Machine-learning estimates, not calculations

We ran estimated HSE06 on a nearest-neighbor pair of Sn at an In site and O at a Zn site in InGaZnO4 [P2/m] (an ordered alloy) (remark: shallow levels aren't counted) and found that its thermodynamic +3/+2 level above the valence band is 0.84 eV.
We ran ML-estimated HSE06 on the Mg_Si-Na_Si pair in quartz (SiO2) [P3221] (remark: shallow levels aren't counted) and found that its position of the -1/-2 level above the VBM is 3.97 eV.
When the Be_Hf-F_O complex in baddeleyite-type HfO2 is calculated with ML-predicted HSE06 (remark: shallow levels aren't counted), the ε(+1/-1) − E_V is 1.13 eV.
We ran ML-estimated HSE06 on S on N's site next to interstitial Fe in cubic BN (remark: shallow levels aren't counted) and found that its position of the +2/+1 level above the VBM is 2.95 eV.
We ran ML-predicted HSE06 on the 1NN complex of a single C interstitial with a single Cr interstitial in theta-Al2O3 (remark: shallow levels aren't counted) and found that its transition level for +2/+1 relative to the VBM is 2.66 eV.
When a complex of a V_Si vacancy and interstitial Fe in diamond cubic Si is calculated with ML-predicted HSE06 (remark: shallow levels aren't counted), the transition level above valence band (-1/-2) is 1.1 eV.
We ran surrogate HSE06 on the K_Ge-Te_O pair in rutile GeO2 (remark: shallow levels aren't counted) and found that its thermodynamic charge transition level (+4/+3) from the valence band is 0.64 eV.
We ran ML-estimated HSE06 on the nearest-neighbour configuration of one Lu atom in place of a host Zn atom and the Sn_Zn substitutional defect in wurtzite ZnO (remark: shallow levels aren't counted) and found that its transition level above valence band (+3/+2) is 1.92 eV.
We ran surrogate HSE06 on Br on O's site next to interstitial Cr in bixbyite In2O3 (remark: shallow levels aren't counted) and found that its transition level for +3/+2 relative to the VBM is 1.79 eV.
When the Li-on-La substitution as a nearest neighbour of one Be atom in an interstitial position in hexagonal La2O3 is calculated with surrogate HSE06 (remark: shallow levels aren't counted), the transition level above valence band (+2/0) is 0.99 eV.
When C on O's site next to interstitial vanadium (V, which isn't a vacancy) in cubic Sc2O3 [Ia-3] is calculated with surrogate HSE (remark: shallow levels aren't counted), the (5+/3+) transition level above the valence band is 2.02 eV.
When a complex of the Zn-on-Hf substitution and Y substituting for Zr at nearest-neighbour separation in HfZrO4 [Pc] (an ordered alloy) is calculated with ML-HSE06 (remark: shallow levels aren't counted), the thermodynamic -1/-3 level above the valence band is 1.49 eV.
When an As_B substitution next to Zr substituting for B in c-BAs is calculated with ML-estimated HSE06 (remark: shallow levels aren't counted), the thermodynamic +1/0 level above the valence band is 1.81 eV.
We ran surrogate HSE06 on a nearest-neighbor pair of F on the O site and an As_N substitution in orthorhombic Si2N2O (remark: shallow levels aren't counted) and found that its energy of the +2/+1 transition above the valence band top is 0.61 eV.
When Nb replacing a Ga atom next to a C interstitial in wurtzite GaN is calculated with estimated HSE06 (remark: shallow levels aren't counted), the location of ε(+2/+1) above the valence band edge is 1.59 eV.
We ran ML-predicted HSE06 on the P_Sn-Zn_Sn complex in tetragonal rutile SnO2 (remark: shallow levels aren't counted) and found that its 0/-1 level, VBM-referenced is 1.11 eV.
When the B_Zr-V_Zr complex in monoclinic ZrO2 is calculated with ML-predicted HSE06 (remark: shallow levels aren't counted), the -1/-3 charge-state transition energy above the VBM is 2.02 eV.
We ran ML-estimated HSE06 on an extra, interstitial hydrogen atom beside silver on the carbon site in diamond (C) (remark: shallow levels aren't counted) and found that its location of ε(+1/0) above the valence band edge is 0.85 eV.
When Mo replacing a Ce atom next to an O vacancy in ceria (CeO2) [Fm-3m] is calculated with ML-estimated HSE06 (remark: shallow levels aren't counted), the E(+3/+2) − E_VBM is 2.5 eV.
We ran estimated HSE06 on the nearest-neighbour pair of one B atom in place of a host C atom and Cr at a site normally held by C in 3C-SiC (remark: shallow levels aren't counted) and found that its transition level above valence band (+1/0) is 1.47 eV.
We ran estimated HSE06 on a vacancy of O next to interstitial Co in β-Ga2O3 (remark: shallow levels aren't counted) and found that its thermodynamic +2/+1 level above the valence band is 2.59 eV.
We ran ML-HSE06 on substitutional Ti on the Hf site in the first coordination shell of the Re-on-Si substitution in hafnon, HfSiO4 (remark: shallow levels aren't counted) and found that its E(-1/-2) − E_VBM is 5.78 eV.
When a complex of Cu at an Y site and interstitial Ni in cubic Y2O3 [Ia-3] is calculated with ML-HSE06 (remark: shallow levels aren't counted), the location of ε(+3/+2) above the valence band edge is 0.25 eV.
We ran ML-predicted HSE06 on a vacancy of Ge next to interstitial Mn in α-Ge (remark: shallow levels aren't counted) and found that its ε(-1/-2) − E_V is 0.66 eV.